Properties predicted by machine learning for possibly hypothetical materials (not simulated directly)

Task: estimate the ML-r²SCAN result for Cr2GaPt3Rh2 [I4/m].
Answer: phonon-limited resistivity at 300 K 49 μΩ cm

Task: estimate the ML-r²SCAN result for Cr2Cu15Si2Ni [P21/m].
Answer: phonon-limited resistivity at 300 K 23 μΩ cm

Q: What does ML-r²SCAN give for Zr3UTeAs3S4 [P4/mbm]?
A: The phonon-limited resistivity at 300 K is 49 μΩ cm.

Q: What does ML-r²SCAN give for LaMoRe2 [I4/mmm]?
A: The phonon-limited resistivity at 300 K is 54 μΩ cm.

Task: estimate the ML-r²SCAN result for ZrNiIr2 [P4/mmm].
Answer: phonon-limited resistivity at 300 K 13 μΩ cm

Q: What does ML-r²SCAN give for LaAl4Cd2 [R3m]?
A: The phonon-limited resistivity at 300 K is 23 μΩ cm.

Q: What does ML-GGA-PBEsol give for Sc2Co5SiB2 [P4/mbm]?
A: The phonon-limited resistivity at 300 K is 17 μΩ cm.

Task: estimate the ML-r²SCAN result for LaMg2 [Fd-3m].
Answer: phonon-limited resistivity at 300 K 59 μΩ cm

Task: estimate the ML-r²SCAN result for V3WFe8Ga4 [Pm-3m].
Answer: phonon-limited resistivity at 300 K 40 μΩ cm

Task: estimate the ML-r²SCAN result for Pr5Ru3Ga2 [I213].
Answer: phonon-limited resistivity at 300 K 222 μΩ cm

Task: estimate the ML-GGA-PBEsol result for YZrGa [Cmcm].
Answer: phonon-limited resistivity at 300 K 63 μΩ cm

Q: What does ML-GGA-PBEsol give for Hf3SnO6 [R-3]?
A: The phonon-limited resistivity at 300 K is 43 μΩ cm.

Q: What does ML-GGA-PBEsol give for MnPdP [P-62m]?
A: The phonon-limited resistivity at 300 K is 81 μΩ cm.

Task: estimate the ML-r²SCAN result for Ca8LaPt2Au3 [Immm].
Answer: phonon-limited resistivity at 300 K 53 μΩ cm

Q: What does ML-GGA-PBEsol give for BaMg3Sn2 [C2/m]?
A: The phonon-limited resistivity at 300 K is 69 μΩ cm.

Q: What does ML-r²SCAN give for ordered Zr0.75Ti0.25N [R-3m]?
A: The phonon-limited resistivity at 300 K is 22 μΩ cm.

Task: estimate the ML-r²SCAN result for Ti6AgBi2 [P-62m].
Answer: phonon-limited resistivity at 300 K 114 μΩ cm

Q: What does ML-r²SCAN give for CaIr2Sc2Al [Cmmm]?
A: The phonon-limited resistivity at 300 K is 30 μΩ cm.

Q: What does ML-PBEsol + spin-orbit coupling give for Ca2La10Sn10Au3 [P4/m]?
A: The phonon-limited resistivity at 300 K is 151 μΩ cm.

Task: estimate the ML-r²SCAN result for Nb3Pd5B2 [P4/mbm].
Answer: phonon-limited resistivity at 300 K 80 μΩ cm

Task: estimate the ML-r²SCAN result for W8InC4 [C2/m].
Answer: phonon-limited resistivity at 300 K 75 μΩ cm

Task: estimate the ML-GGA-PBEsol result for ZrAl17Ga3Ru [R-3m].
Answer: phonon-limited resistivity at 300 K 24 μΩ cm

Q: What does ML-GGA-PBEsol give for MoAlB4 [Pmmn]?
A: The phonon-limited resistivity at 300 K is 14 μΩ cm.

Task: estimate the ML-r²SCAN result for HfZnGe [Pnma].
Answer: phonon-limited resistivity at 300 K 31 μΩ cm

Task: estimate the ML-GGA-PBEsol result for Ta2Te3 [P-3m1].
Answer: phonon-limited resistivity at 300 K 137 μΩ cm

Q: What does ML-r²SCAN give for Sc6C3S2 [R-3m]?
A: The phonon-limited resistivity at 300 K is 42 μΩ cm.

Q: What does ML-r²SCAN give for Sr2MnInTe5 [Cmc2_1]?
A: The phonon-limited resistivity at 300 K is 156 μΩ cm.

Task: estimate the ML-r²SCAN result for Heusler Ni2VGa.
Answer: phonon-limited resistivity at 300 K 98 μΩ cm

Q: What does ML-r²SCAN give for LaAlNi [P222]?
A: The phonon-limited resistivity at 300 K is 107 μΩ cm.

Q: What does ML-GGA-PBEsol give for CrNiC [Pnma]?
A: The phonon-limited resistivity at 300 K is 52 μΩ cm.

Q: What does ML-r²SCAN give for CaPt5Sn2 [P3_112]?
A: The phonon-limited resistivity at 300 K is 44 μΩ cm.

Q: What does ML-r²SCAN give for Tc3InAl2 [P6/mmm]?
A: The phonon-limited resistivity at 300 K is 38 μΩ cm.